Crystal, Space group, Case, Theory, Remark, Result
amorphous (SiO2)0.667(K2O)0.212(HfO2)0.121, -, -, ML-r2SCAN+rVV10, a learned potential made the glass, formation energy -2.93 eV/atom
silver cadmium indium selenide (AgCd2InSe4), "I-42m, No. 121", point defect N_Se, ML-r2SCAN+rVV10 with HSE06 band edges, further charges may be stable, transition level above valence band (0/-1) 0.22 eV
NaNbO3–Ba0.5Ca0.5Zr0.25Hf0.75O3 heterointerface (substrate: K0.5Ag0.5NbO3(001)), -, -, an ML model of a dielectric-dependent hybrid + SOC, this method failed a lab check, hole barrier from the first layer into the second 0.44 eV
gold copper silicide (Au10Cu9Si2), "Fmm2, No. 42", -, ML-r2SCAN, -, formation energy -0.01 eV/atom
sodium thorium lithium arsenide (NaThLiAs2), "P-3m1, No. 164", -, ML-r2SCAN, -, electronic permittivity by r2SCAN 9.0
"amorphous B17N53H30 (at.%, ρ = 2.714 g/cm³)", -, -, ML-r2SCAN, a learned potential made the glass, static dielectric constant 6.83
amorphous Te0.59Ti0.25Al0.16O1.28N0.427, -, -, ML-r2SCAN, a learned potential made the glass, formation energy -1.70 eV/atom
niobium boride (Nb3B4), "Immm, No. 71", -, "ML-r2SCAN, from the Fermi surface", -, mean plasma frequency 5.85 eV
amorphous Si21Sb41Se29S9, -, -, an ML model of a learned potential, -, density 4.35 g/cm³
potassium copper sulfide (K3CuS2), "P42/mnm, No. 136", "point defect Vac_S^{0}, S-rich limit", ML-r2SCAN, -, formation energy 4.14 eV
AgTiPO4, "P-1, No. 2", "point defect Vac_O^{0}, O-rich limit", ML-r2SCAN+U, -, formation energy 4.62 eV
"amorphous Si58B6N36 (at.%, ρ = 2.589 g/cm³)", -, -, ML-r2SCAN, a learned potential made the glass, static dielectric constant 13.0